A fitted model's guesses for real and hypothetical materials:

Formula & Symmetry & Theory & I$_{IR}$ of the strongest band [km/mol] \\
\hline
LuMnF$_{5}$ & C2/c, monoclinic & ML-r2SCAN+U and HSE06 & 512 \\